Rough figures, taken from calculations and perturbed at random.

For a system consisting of Al for Si in plane 2 (site 2, with 2 Ge and 2 Si as neighbours) at a contact of amorphous Ti0.50(Si,Ge)0.50 on Si0.5Ge0.5, sample 5, the approximate HSE06+SOC electron SBH shift is 0.55 eV.
As for tin replacing silicon at site 1 (surrounded by 2 Ge and 2 Si) in atomic layer 4 of sample 13 of an amorphous Ti0.50(Si,Ge)0.50 contact on Si0.5Ge0.5, the electron SBH shift with approximate r2SCAN (Ansatz, on VASP's structure, k points: 4, spin orbit: False) comes out at 0.0 eV.
This section concerns Sb substituting for Ge in plane 3 (site 4, 2 Ge and 2 Si neighbors) at the a-Ti0.33(Si,Ge)0.67/Si0.5Ge0.5 interface, sample 1, whose electron SBH shift in approximate r2SCAN (VASP, relaxed, spin orbit: False) is about -0.9 eV.
The entry for As_Ge on the film side of the a-Ti0.33(Si,Ge)0.67/Si0.5Ge0.5 contact (sample 2, site 5, neighbors: 5 Ti + 1 Ge + 1 Si) records the approximate r2SCAN (Ansatz, unrelaxed) electron SBH shift as -0.09 eV.
For the electron SBH shift of the Si/amorphous Ti0.50Si0.50 interface (sample 14) with As in place of Si at site 3 of layer 1 (neighboring atoms: 4 Ti and 2 Si), approximate r2SCAN (VASP, unrelaxed) yields about 0.06 eV.
Next is S_Ge at the a-Ti0.62(Si,Ge)0.38/Si0.5Ge0.5 interface (layer 3, site 3, neighbors: 1 Ti + 1 Ge + 2 Si, sample 3), where approximate r2SCAN (Ansatz, on VASP's structure, k points: 4) puts the electron SBH shift at -0.4 eV.
